These calculated values have been blurred a little, so none is exact.

Within approximate r²SCAN+rVV10, the work of separation for Re(0001)/TaN(001) (rock salt structure) comes to 3.50 J/m².
The approximate r²SCAN+rVV10 work of separation for an Ag₃Sn(001)/MgO(100) junction (remark: this method failed a lab check: work of separation) is about 0.8 J/m².
For a system consisting of Au(111)/B-ended ScB₂(0001) (aluminium diboride structure), the approximate r²SCAN+rVV10 work of separation is about 2.37 J/m².
In this work, the work of separation for a hexagonal CdS(10-10)/Y₂SiO₅(10-1) junction at the approximate r²SCAN+rVV10 level is 0.64 J/m².
According to approximate r²SCAN+rVV10, the work of separation for an YH₂(111)/InGaO₃(0001) junction (remark: this method failed a lab check: work of separation) equals 1.71 J/m².
Our approximate r²SCAN+rVV10 estimate of the work of separation for Nb(110)/GaN(11−20) (wurtzite structure) (remark: this method failed its lab check) is 2.7 J/m².
Result for I-42m Cu2CdGeTe4(001) on F-43m ZnTe(100), approximate r²SCAN+rVV10 level, work of separation: about 1.2 J/m².
Next is Pb(111) on C-ended W2C(110) (ζ-Fe2N structure), where approximate r²SCAN+rVV10 puts the work of separation at about 1.45 J/m².
The work of separation for a RbPrSe₂(10-14)/hexagonal MoTe₂(0001) junction, according to approximate r²SCAN+rVV10, is 0.63 J/m².
We report the approximate r²SCAN+rVV10 work of separation for F-43m AlSb(110) on P-43n Ag3PO4(110) as about 1.6 J/m².
Evaluating the work of separation for a TaB₂(10-12)/SrTiN₂(001) junction (remark: this method failed a lab check: work of separation) with approximate r²SCAN+rVV10 gives about 1.78 J/m².
Approximate r²SCAN+rVV10 puts the work of separation for a ZnGa₂O₄(100)/ZnSnP₂(100) junction at 1.45 J/m².
Using approximate r²SCAN+rVV10, we find that the work of separation for Ga(010) on YB6(111) (calcium hexaboride structure) is about 1.38 J/m².
